Approximate values: calculated results with some random noise added.

With exchange and correlation described by approximate HSE06 hybrid DFT, the binding energy (positive if they attract) (La_Zr(-1) + F_i(-1) → La_Zr–F_i(-2)) for La_Zr-F_i in m-ZrO2 (remark: F_i can rearrange into a lower defect) is 0.8 eV.
For the binding energy (positive if they attract) (O_As(+1) + v_Ga(-2) → O_As–v_Ga(-1)) of O_As-V_Ga in zinc blende GaAs (remark: v_Ga can rearrange into a lower defect), approximate HSE06 hybrid DFT yields about 1.4 eV.
For B on Ga's site next to B on Ga's site in zinc-blende GaAs (F-43m), we find the approximate HSE06 hybrid DFT binding energy (positive if they attract) (Fermi level at the valence band's top) to be -0.11 eV.
In the approximate HSE06 hybrid DFT description of C_B-H_i in BN (F-43m, #216), the binding energy (positive if they attract) (Fermi level at the conduction band's bottom) is about 1.8 eV.
Property: binding energy (positive if they attract) (Fermi level at the valence band's top); system: Ga_Si-S_O in alpha-quartz SiO2 (remark: Ga_Si–S_O(+3) has rearranged away from the named sites; Ga_Si–S_O(+3) may not be converged; S_O(+2) may not be converged; the host may rearrange around S_O(+2)); approximate HSE06 hybrid DFT value: 4.33 eV.
